Al2In6CoPt5Rh6 [F-43m]
functional: ML-r²SCAN
plasma frequency: 3.55 eV

cubic InAs(111)A/hexagonal Si3N4(10-10) heterointerface
functional: ML-r²SCAN+rVV10 with HSE06 band edges
valence offset (film less substrate): 1.58 eV